Surrogate-model predictions for known or invented materials (not first-principles results):

At the ML-r2SCAN+rVV10 level, a Hf(0001)/PbF2(110) (fluorite type) stack (remark: this method failed a lab check) shows an effective work of adhesion min(W_sep, 2γ_metal) of 1.89 J m-2.

According to ML-r2SCAN+rVV10, a Be(0001)/KBr(001) (rock salt type) stack (remark: this method failed a lab check) has an effective work of adhesion min(W_sep, 2γ_metal) of 0.256 J m-2.

According to ML-r2SCAN+rVV10, a Ni(001)/Ta2O5(100) (B-type pentoxide type) stack (remark: this method failed a lab check) has an effective work of adhesion min(W_sep, 2γ_metal) of 1.51 J m-2.

According to ML-r2SCAN+rVV10, CuZn(110) on Ca-ended CaSnO3(010) (orthorhombic perovskite structure) (remark: this method failed a lab check) has an effective work of adhesion min(W_sep, 2γ_metal) of 0.89 J m-2.

At the ML-r2SCAN+rVV10 level, a Rh(001)/MgTiO3(10−14) (ilmenite type) stack (remark: this method failed a lab check) shows an effective work of adhesion min(W_sep, 2γ_metal) of 1.40 J m-2.

According to ML-r2SCAN+rVV10, a Cu3Au(111)/TaB(111) (CrB type) stack (remark: this method failed a lab check) has an effective work of adhesion min(W_sep, 2γ_metal) of 3.31 J m-2.

At the ML-r2SCAN+rVV10 level, a CuAu(101)/ZrN(001) (rock salt type) stack (remark: this method failed a lab check) shows an effective work of adhesion min(W_sep, 2γ_metal) of 2.34 J m-2.

At the ML-r2SCAN+rVV10 level, W(110) on GaPO4(01−12) (berlinite structure) (remark: this method failed a lab check) shows an effective work of adhesion min(W_sep, 2γ_metal) of 1.83 J m-2.

According to ML-r2SCAN+rVV10, Pt(001) on MoSi2(001) (molybdenum disilicide structure) (remark: this method failed a lab check) has an effective work of adhesion min(W_sep, 2γ_metal) of 5.0 J m-2.

According to ML-r2SCAN+rVV10, a W(110)/RuO2(110) (rutile type) stack (remark: this method failed a lab check) has an effective work of adhesion min(W_sep, 2γ_metal) of 4.01 J m-2.

At the ML-r2SCAN+rVV10 level, a Sr(111)/LaOCl(001) (matlockite type) stack (remark: this method failed a lab check) shows an effective work of adhesion min(W_sep, 2γ_metal) of 0.382 J m-2.

According to ML-r2SCAN+rVV10, a Bi(0001)/LaOCl(001) (matlockite type) stack (remark: this method failed a lab check) has an effective work of adhesion min(W_sep, 2γ_metal) of 0.235 J m-2.